# ML estimates for known or invented materials (not first-principles results)

Crystal, Symmetry, Functional, Work function [eV]
(0 2 1) Rb₃YU₂S₆ surface, #12, ML-r2SCAN, 2.22
(1 0 0) Nb₁₃Pt₃ surface, #38, ML-r2SCAN, 4.25